Estimates for ideal, clean interfaces

film of P6₃/mmc Nb₂AlC (0001) on R3̄m Bi₄Se₃ (0001) by ML-predicted r2SCAN+rVV10 -> separation work 2.9 J m⁻²
film of P4/mbm YB₄ (100) on I4₁/amd Sn (110) by ML-predicted r2SCAN+rVV10 -> separation work 2.1 J m⁻²
film of R3̄m LiPb (112̄0) on P6/mmm BaAg₅ (112̄1) by ML-predicted r2SCAN+rVV10 -> separation work 1.1 J m⁻²
Fm-3m VN(100) on P63/mmc LaSeF(10-10) by ML-predicted r2SCAN+rVV10 (remark: this method failed a lab check: work of separation) -> separation work 0.7 J m⁻²